Neural-network predictions for possibly hypothetical materials (not first-principles results):

At the ML-r2SCAN meta-GGA level, LaMgAgSn2 (space group I-4m2) shows a plasma frequency of 3.38 eV.